CaMg2Zn11CuNi3 (space group Cmmm); ML-r²SCAN; logarithmic derivative of the magnetic moment with respect to volume: 3.47
CeAuIn (space group P63mc); ML-r²SCAN; logarithmic derivative of the magnetic moment with respect to volume: 0.17
Ca4Nd2Cu2O9 (space group P-4n2, no. 118); ML-r²SCAN (remark: 4f moments left out); logarithmic derivative of the magnetic moment with respect to volume: 0.19
Sc2Al8Co15Sn12Ru3 (space group R3, no. 146); ML-r²SCAN; logarithmic derivative of the magnetic moment with respect to volume: 5.15
YNiS3 (space group P2_1/c, no. 14); ML-r2SCAN+U; logarithmic derivative of the magnetic moment with respect to volume: 1.29
Al5TaIr2 (space group I-42d); ML-r²SCAN; logarithmic derivative of the magnetic moment with respect to volume: 1.75
PdCrSe4 (space group C2/m); ML-r2SCAN+rVV10; logarithmic derivative of the magnetic moment with respect to volume: 0.38
Ir3AlB4 (space group Pmmm, no. 47); ML-r²SCAN; logarithmic derivative of the magnetic moment with respect to volume: 2.05
CFe4Sn (space group F-43m, no. 216); ML-r²SCAN; logarithmic derivative of the magnetic moment with respect to volume: 0.92
Rb2Ba4Mn5TeO18 (space group R-3m, no. 166); ML-r2SCAN+U; logarithmic derivative of the magnetic moment with respect to volume: 0.27
MnIn2Te3S (space group P1, no. 1); ML-r2SCAN+rVV10; logarithmic derivative of the magnetic moment with respect to volume: 0.07
ZrSc3Si3P4Ru7Rh2 (space group P-4m2, no. 115); ML-r²SCAN; logarithmic derivative of the magnetic moment with respect to volume: 3.10
CoAlF5 (space group C2/m, no. 12); ML-r2SCAN+U; logarithmic derivative of the magnetic moment with respect to volume: 0.02
BaFeZn2 (space group C2/m, no. 12); ML-r²SCAN; logarithmic derivative of the magnetic moment with respect to volume: 0.45
CaCoSe2O8 (space group Cmmm, no. 65); ML-r2SCAN+U; logarithmic derivative of the magnetic moment with respect to volume: 0.01
CrSi4O10 (space group P-1); ML-r2SCAN+U; logarithmic derivative of the magnetic moment with respect to volume: 0.07
La3CVS7 (space group P6_3, no. 173); ML-r²SCAN; logarithmic derivative of the magnetic moment with respect to volume: 0.23
Ni5PtTe12 (space group C2/m, no. 12); ML-r2SCAN+rVV10; logarithmic derivative of the magnetic moment with respect to volume: 4.03
PdCuZn4 (space group I-42m); ML-r²SCAN; logarithmic derivative of the magnetic moment with respect to volume: 0.97
MnVTe3 (space group R-3, no. 148); ML-r2SCAN+rVV10; logarithmic derivative of the magnetic moment with respect to volume: 0.45
Sr3CuIr4Pd4 (space group R-3m); ML-r²SCAN; logarithmic derivative of the magnetic moment with respect to volume: 5.37
ScHfV2O6 (space group R3, no. 146); ML-r2SCAN+U; logarithmic derivative of the magnetic moment with respect to volume: 0.23
GdPt4In (space group F-43m, no. 216); ML-r²SCAN; logarithmic derivative of the magnetic moment with respect to volume: 0.01
Ta3MnV6Ge2N6 (space group R-3m, no. 166); ML-r²SCAN; logarithmic derivative of the magnetic moment with respect to volume: 1.66
Cs4Cu2O (space group Fd-3m, no. 227); ML-r²SCAN; logarithmic derivative of the magnetic moment with respect to volume: -0.04
Pr3Er3CoSi6 (space group C2/m, no. 12); ML-r²SCAN (remark: 4f moments left out); logarithmic derivative of the magnetic moment with respect to volume: 2.71
Al12V10Ni6Se19 (space group R-3m, no. 166); ML-r²SCAN; logarithmic derivative of the magnetic moment with respect to volume: 0.75
MnMgP2O7 (space group C2, no. 5); ML-r²SCAN; logarithmic derivative of the magnetic moment with respect to volume: 0.03
Ca2CoCuN (space group P4/mmm); ML-r²SCAN; logarithmic derivative of the magnetic moment with respect to volume: 1.33
Mn2GaVO6 (space group R3, no. 146); ML-r2SCAN+U; logarithmic derivative of the magnetic moment with respect to volume: 0.13
Cu3ZnCr4O12 (space group Im-3, no. 204); ML-r2SCAN+U; logarithmic derivative of the magnetic moment with respect to volume: 0.80